Surrogate-model predictions for possibly hypothetical materials (not first-principles results).

Na4LiInO4 (Pmmn), (021) surface, from the bulk band edges by ML-hybrid DFT (HSE06) → ionization energy 4.84 eV